Surrogate-model predictions (not simulated directly):

Sn2Si2O7 [P-1, no. 2] by ML-r2SCAN+U => hole mass 6.5 m_0
RaMn2Fe4O11 [Cc, no. 9] by ML-r2SCAN+U => hole mass 4.9 m_0
C5H12N2S [C2/c, no. 15] by ML-r2SCAN+rVV10 => hole mass 6.2 m_0
Na3PO4 (trisodium phosphate) [P2_13, no. 198] by ML-r²SCAN => hole mass 26.4 m_0